formula; symmetry; system; method; remark; result
Ti6HfBa7O21; R3; -; ML-r2SCANh; -; electronic permittivity 4.76
a-Si53N47 (2.994 g/cc); -; -; ML-r2SCAN+rVV10; a learned potential made the glass; formation energy -0.76 eV/atom
a-(ZnO)0.646(MgO)0.287(Ga2O3)0.026(WO3)0.041; -; -; ML-r2SCAN; a learned potential made the glass; static dielectric constant 12.2
ThNa2As2; P-3m1; -; ML-r2SCAN+rVV10; -; electron effective mass 0.88 m_e
Ca3NiPt8; R-3m; -; ML-r2SCAN, quasi-harmonic to first order; -; mean linear thermal expansion at 300 K by r2SCAN 10.4 10⁻⁶/K
Ni4Al13Sc13; P-1; -; ML-r2SCAN; -; plasma frequency 1.95 eV
Ti3O; Cmmm; (310)-oriented surface; ML-r2SCAN; -; work function 3.80 eV
Ta5NaO8; P4/m; -; ML-r2SCAN; -; shear modulus 97 GPa
a-Al0.46Ta0.43La0.11O1.48N0.3; -; -; ML-r2SCAN; a learned potential made the glass; formation energy -2.75 eV/atom
RuAl (110)/1L HfS2 contact; -; -; ML-r2SCAN+rVV10 with HSE06 band edges; this method failed a lab check; electron barrier 0.46 eV
CaAlP2S7; Fm-3m; -; ML-r2SCAN+rVV10; -; mean lattice thermal conductivity with one isotope of each element at 300 K by the Boltzmann equation in r2SCAN 1.08 W/(m K)
Zr6Pd2Rh; P-6m2; (21-30) surface; ML-r2SCAN; -; work function 3.64 eV
monolayer Bi2Te3 on Nb(100); -; -; ML-r2SCAN+rVV10; -; unrelaxed work of separation 4.19 J/m²
HfO2 (010) [Pbca] with a TaO2 (100) [P4_2/mnm] overlayer; -; -; ML-r2SCAN+rVV10; this method failed a lab check; work of separation 2.64 J/m²
SiGe (110) [F-43m]/ZnO (11-20) [P6_3mc] interface; -; -; ML-r2SCAN+rVV10 with HSE06 band edges; -; valence offset (film less substrate) 2.46 eV
Cd (0001)/caesium chloride-structured RuSi (110) stack; -; -; ML-r2SCAN+rVV10; this method failed a lab check; work of separation 1.59 J/m²